| Compound | Method | Remark | Result |
|---|---|---|---|
| InAs/InGaAs (In content 68.75%), pseudomorphic on InP(001) | ML-HSE06+SOC | this method failed a lab check | valence-band edge of InAs above that of In₀.₆₈₇₅Ga₀.₃₁₂₅As 0.1 eV |
| AlGaAs (Al content 37.5%)/In₀.₃₁₂₅Al₀.₂₅Ga₀.₄₃₇₅As, pseudomorphic on GaAs(001) | ML-HSE06+SOC | this method failed a lab check | valence-band edge of Al₀.₃₇₅Ga₀.₆₂₅As above that of In₀.₃₁₂₅Al₀.₂₅Ga₀.₄₃₇₅As -0.2 eV |
| MgZnO (Mg content 25%)/AlGaN (Al content 18.75%), pseudomorphic on ZnO(101̄0) | ML-HSE06+SOC | this method failed a lab check | valence-band edge of Mg₀.₂₅Zn₀.₇₅O above that of Al₀.₁₈₇₅Ga₀.₈₁₂₅N -0.1 eV |
| ZnTe/Zn0.375Cd0.625Te on GaAs(001) | ML-HSE06+SOC | this method failed a lab check | valence-band edge of ZnTe above that of Zn₀.₃₇₅Cd₀.₆₂₅Te -0.1 eV |
| Ge/Zn0.875Cd0.125Se0.9375Te0.0625 on GaAs(001) | ML-HSE06+SOC | this method failed a lab check | valence-band edge of Ge above that of Zn₀.₈₇₅Cd₀.₁₂₅Se₀.₉₃₇₅Te₀.₀₆₂₅ 1.3 eV |
| InGaP (In content 18.75%)/InAlAs (In content 50%), pseudomorphic on GaAs(001) | ML-HSE06+SOC | this method failed a lab check | valence-band edge of In₀.₁₈₇₅Ga₀.₈₁₂₅P above that of In₀.₅Al₀.₅As -0.3 eV |
| GaAsSb (Sb content 75%)/HgTe, pseudomorphic on InAs(001) | ML-HSE06+SOC | this method failed a lab check | valence-band edge of GaAs₀.₂₅Sb₀.₇₅ above that of HgTe -0.1 eV |
| CdS/ZnCdSe (Zn content 50%), pseudomorphic on InP(001) | ML-HSE06+SOC | this method failed a lab check | valence-band edge of CdS above that of Zn₀.₅Cd₀.₅Se -0.6 eV |
| MgSe/ZnSe0.8125Te0.1875 on In0.25Al0.75P(110) | ML-HSE06+SOC | this method failed a lab check | valence-band edge of MgSe above that of ZnSe₀.₈₁₂₅Te₀.₁₈₇₅ -1.1 eV |
| CdSe/Cd0.6875Mg0.3125Se on Hg0.3125Mg0.6875Se(001) | ML-HSE06+SOC | this method failed a lab check | valence-band edge of CdSe above that of Cd₀.₆₈₇₅Mg₀.₃₁₂₅Se 0.2 eV |
| AlGaAs (Al content 62.5%)/InAlP (In content 37.5%), pseudomorphic on GaP(001) | ML-HSE06+SOC | this method failed a lab check | valence-band edge of Al₀.₆₂₅Ga₀.₃₇₅As above that of In₀.₃₇₅Al₀.₆₂₅P 0.6 eV |
| InAlN (In content 31.25%)/AlGaN (Al content 93.75%), pseudomorphic on ZnO(0001) | ML-HSE06+SOC | this method failed a lab check | valence-band edge of In₀.₃₁₂₅Al₀.₆₈₇₅N above that of Al₀.₉₃₇₅Ga₀.₀₆₂₅N 0.3 eV |
| SiGe (Ge content 18.75%)/SiGe (Ge content 87.5%), pseudomorphic on Si₀.₇₅Ge₀.₂₅(001) | ML-HSE06+SOC | this method failed a lab check | valence-band edge of Si₀.₈₁₂₅Ge₀.₁₈₇₅ above that of Si₀.₁₂₅Ge₀.₈₇₅ -0.7 eV |
| GaAs/Al₀.₀₆₂₅Ga₀.₉₃₇₅As₀.₆₂₅Sb₀.₃₇₅, pseudomorphic on GaAs(001) | ML-HSE06+SOC | this method failed a lab check | valence-band edge of GaAs above that of Al₀.₀₆₂₅Ga₀.₉₃₇₅As₀.₆₂₅Sb₀.₃₇₅ -0.5 eV |
| InGaAs (In content 87.5%)/In₀.₃₇₅Ga₀.₆₂₅As₀.₉₃₇₅P₀.₀₆₂₅, pseudomorphic on GaSb(001) | ML-HSE06+SOC | this method failed a lab check | valence-band edge of In₀.₈₇₅Ga₀.₁₂₅As above that of In₀.₃₇₅Ga₀.₆₂₅As₀.₉₃₇₅P₀.₀₆₂₅ -0.2 eV |
| ZnSTe (Te content 31.25%)/In₀.₂₅Al₀.₇₅As₀.₈₇₅P₀.₁₂₅, pseudomorphic on GaP₀.₇₅Sb₀.₂₅(001) | ML-HSE06+SOC | this method failed a lab check | valence-band edge of ZnS₀.₆₈₇₅Te₀.₃₁₂₅ above that of In₀.₂₅Al₀.₇₅As₀.₈₇₅P₀.₁₂₅ -0.3 eV |